# Approximate values from a learned model for materials that may not exist (not simulated directly)

When substitutional cobalt on the tantalum site in NaTa₃O₈ (sodium tantalum oxide) [P2₁/m, #11] is calculated with ML-HSE06 hybrid DFT (remark: further charges may be stable), the (+1/0) charge transition level above the VBM is 0.72 eV. We ran ML-r2SCAN with HSE06 band edges on substitutional tungsten on the niobium site in KNb₃O₈ (potassium niobium oxide) [Cmcm, #63] (remark: further charges may be stable) and found that its (+1/0) charge transition level above the VBM is 3.58 eV. When substitutional bromine on the selenium site in Na₂PtSe₂ (sodium platinum selenide) [Cmc2₁, #36] is calculated with ML-r2SCAN with HSE06 band edges (remark: further charges may be stable), the (+1/0) charge transition level above the VBM is 1.16 eV. When substitutional gold on the oxygen site in tetragonal double perovskite Sr₂GaSbO₆ is calculated with ML-HSE06 hybrid DFT (remark: further charges may be stable), the (+1/0) charge transition level above the VBM is 2.46 eV.